Machine-learning estimates, not calculations

Formula & Method & Remark & Interfacial work of separation [J/m2] \\
\hline
R-3 MgTiO3(01-12) on Pnma TlAgTe(100) & surrogate r2SCAN+rVV10 & - & 0.53 \\
cubic La(110) on top of HfO$_{2}$(010) (Pbca) & surrogate r2SCAN+rVV10 & this method failed a lab check: work of separation & 1.65 \\
hexagonal Ru(10-10) on top of cubic DyNiSb(100) & surrogate r2SCAN+rVV10 & this method failed a lab check: work of separation & 3.38 \\
tetragonal TlInTe$_{2}$(110) on top of tetragonal BaZrN$_{2}$(001) & surrogate r2SCAN+rVV10 & - & 0.68 \\
hexagonal Hf(0001) on top of cubic ThRh$_{3}$(100) & surrogate r2SCAN+rVV10 & - & 5.97 \\
P213 PdGa(110) on Im-3m Na(110) & surrogate r2SCAN+rVV10 & - & 1.51 \\
Cmcm TiSi2(021) on Pnma ZrGe(001) & surrogate r2SCAN+rVV10 & - & 2.28 \\
rhombohedral Ba$_{2}$NF(10-14) on top of orthorhombic BaH$_{2}$(100) & surrogate r2SCAN+rVV10 & - & 0.7 \\
cubic LaSn$_{3}$(110) on top of cubic La(111) & surrogate r2SCAN+rVV10 & - & 2.32 \\
CuZn(110) deposited on ZrO2-terminated cubic perovskite-type BaZrO$_{3}$(001) & surrogate r2SCAN+rVV10 & this method failed a lab check: a work of adhesion's change between two substrates & 0.99 \\
cubic RuSi(110) on top of cubic BeS(110) & surrogate r2SCAN+rVV10 & - & 1.58 \\
tetragonal Ti$_{3}$Ge(101) on top of orthorhombic LaYO$_{3}$(110) & surrogate r2SCAN+rVV10 & this method failed a lab check: work of separation & 2.07 \\
Pm-3m CuAu3(111) on P6/mmm BaAg5(0001) & surrogate r2SCAN+rVV10 & - & 2.35 \\
P63/mmc Cr2AlC(0001) on Im-3m Fe(110) & surrogate r2SCAN+rVV10 & - & 5.73 \\
Fm-3m LaBi(100) on P-4m2 InGaP2(112) [zincblende (110)] & surrogate r2SCAN+rVV10 & this method failed a lab check: work of separation & 0.81 \\
cubic RuAl(110) on top of orthorhombic AlTaO$_{4}$(001) & surrogate r2SCAN+rVV10 & this method failed a lab check: work of separation & 1.34 \\
Cu(001) deposited on MoSi-terminated A15-type Mo$_{3}$Si(001) & surrogate r2SCAN+rVV10 & this method has passed no lab check, and failed one on pairs that react & 3.4 \\
tetragonal NbTe$_{4}$(100) on top of cubic CoO(100) & surrogate r2SCAN+rVV10 & this method failed a lab check: work of separation & 0.7 \\
cubic Ir(111) on top of tetragonal BaHCl(001) & surrogate r2SCAN+rVV10 & this method failed a lab check: work of separation & 0.73 \\
orthorhombic Cs$_{2}$Se$_{3}$(010) on top of tetragonal XeF$_{2}$(101) & surrogate r2SCAN+rVV10 & - & 0.32 \\
Ce(111) deposited on Ga$_{2}$O$_{3}$(11−20) (corundum type) & surrogate r2SCAN+rVV10 & this method failed a lab check: a work of adhesion's change between two substrates & 2.75 \\
orthorhombic WTe$_{2}$(001) on top of tetragonal SrWO$_{4}$(101) & surrogate r2SCAN+rVV10 & this method failed a lab check: work of separation & 0.3 \\
orthorhombic PdGe(011) on top of tetragonal Sr$_{2}$Nb$_{5}$O$_{9}$(001) & surrogate r2SCAN+rVV10 & - & 1.27 \\
cubic Nb(110) on top of orthorhombic LaAsTe(001) & surrogate r2SCAN+rVV10 & this method failed a lab check: work of separation & 2.19 \\